Machine-learning estimates, not calculations

formula	method	remark	work of separation [J/m²]
La(001) coating on Y2SiO5(001)	ML-r2SCAN+rVV10	this method failed a lab check: a work of adhesion's change between two substrates	1.38
Cu2HgSiTe4(001) covered by YNi2(111)	ML-r2SCAN+rVV10	this method failed a lab check: work of separation	2.57
rhombohedral MoS2(0001) covered by W5Si3(101)	ML-r2SCAN+rVV10	this method failed a lab check: work of separation	1.09
LaPd3(110) covered by LaPb3(110)	ML-r2SCAN+rVV10	-	2.35
BP(110) covered by Pd2B(010)	ML-r2SCAN+rVV10	this method failed a lab check: work of separation	2.49
TaGe2(0001) covered by V8N(100)	ML-r2SCAN+rVV10	-	4.59
Ir(111) coating on LaInO3(010)	ML-r2SCAN+rVV10	this method failed a lab check: a work of adhesion's change between two substrates	1.99
Pm-3m ScAl3(110) on Fm-3m Na2Te(110)	ML-r2SCAN+rVV10	this method failed a lab check: work of separation	0.72
P4/mcc NbTe4(111) on P6422 TaSi2(0001)	ML-r2SCAN+rVV10	-	1.69
SiS2(110) covered by Tl(10-10)	ML-r2SCAN+rVV10	this method failed a lab check: work of separation	0.26
Re(0001) coating on RuO2(101)	ML-r2SCAN+rVV10	this method has passed no lab check, and failed one on pairs that react	3.48
Pnma Pt3Ge2(100) on Pm-3m CoAl(110)	ML-r2SCAN+rVV10	-	3.45